Machine-learning estimates, not calculations

According to ML-hybrid DFT (HSE06), the yttrium-vacancy pair (Y_{La}–V_{La}) in rhombohedral LaAlO3 (remark: shallow levels aren't counted) has an E(+/0) - E_VBM of 0.33 eV.
According to estimated hybrid DFT (HSE06), the zirconium-zirconium pair (Zr_{Mg}–Zr_{Mg}) in rocksalt MgO (remark: shallow levels aren't counted) has an E(2+/+) - E_VBM of 4.82 eV.
According to ML-estimated hybrid DFT (HSE06), the aluminum-oxygen pair (Al_{Si}–O_{Si}) in Si-I (remark: shallow levels aren't counted) has an E_CBM - E(0/-) of 0.21 eV.
At the ML-DFT (r2SCAN) level, oxygen-vacancy-assisted migration of oxygen-site iodine in rutile SnO2 (1+ charge state) shows a migration barrier of 3.11 eV.
According to estimated hybrid DFT (HSE06), Al on C's site next to O on C's site in 3C-SiC (F-43m) (remark: shallow levels aren't counted) has an E(+/0) - E_VBM of 2.12 eV.
According to ML-estimated hybrid DFT (HSE06), the gallium-manganese pair (Ga_{Hf}–Mn_{Zr}) in ordered Hf0.5Zr0.5O2 (Pc) (ordered alloy phase) has a pairing energy (positive means attraction) for (Ga_{Hf}–Mn_{Zr}) (q = -3) from Ga_{Hf} (q = -1) + Mn_{Zr} (q = -2) of -0.13 eV.
At the surrogate hybrid DFT (HSE06) level, P on N's site next to Y on Al's site in wurtzite AlN (P63mc) (remark: shallow levels aren't counted) shows an E(5+/4+) - E_VBM of 0.01 eV.
At the ML-estimated hybrid DFT (HSE06) level, B on Al's site next to N on O's site in alpha-Al2O3 (R-3c) (remark: shallow levels aren't counted) shows an E(3+/+) - E_VBM of 1.74 eV.
At the ML-hybrid DFT (HSE06) level, the chromium interstitial paired with the vanadium interstitial in monoclinic HfO2 shows a pairing energy (positive means attraction) for (Cr_{i}–vanadium_{i}) (q = +6) from Cr_{i} (q = +3) + vanadium_{i} (q = +3) of -1.52 eV.
At the ML-hybrid DFT (HSE06) level, the cadmium-hydrogen pair (Cd_{Ga}–H_{i}) in β-Ga2O3 (remark: shallow levels aren't counted) shows an E_CBM - E(+/0) of 3.61 eV.
According to ML-estimated hybrid DFT (HSE06), the germanium-tungsten pair (Ge_{In}–W_{Ga}) in CuAu-I ordered In0.5Ga0.5As (ordered alloy phase) has a pairing energy (positive means attraction) for (Ge_{In}–W_{Ga}) (q = +2) from Ge_{In} (q = +1) + W_{Ga} (q = +1) of -0.28 eV.
At the ML-hybrid DFT (HSE06) level, migration of the sulfur interstitial in bulk 2H-WSe2 (2- charge state) shows a migration barrier of 1.29 eV.